crystal; space group; theory; fraction of incident sunlight absorbed by an opaque specimen [%]
La5BiSe4; C2/m; ML-r²SCAN+rVV10; 54.8
RbAg2Se4S2; Cmme; ML-r²SCAN+rVV10; 69.2
LaZrPd4Al2; P4mm; ML-r²SCAN; 41.1
La3Zn3Ge2; Cmcm; ML-r²SCAN; 49.8
AgGa8; I4/mmm; ML-r²SCAN; 9.5
Y4AuIr3; P4/mmm; ML-r²SCAN; 38.1
ZrRhCu2; I4/mmm; ML-r²SCAN; 48.1
Zr3Mn2Cu; P4/mmm; ML-r²SCAN; 40.7
SrSbF; P2/c; ML-r²SCAN; 45.0
ZrPaSi; P-62m; ML-r²SCAN; 41.4
CrCo2Si2; I4/mmm; ML-r²SCAN; 46.6
CaAu6Bi2; Immm; ML-r²SCAN; 35.8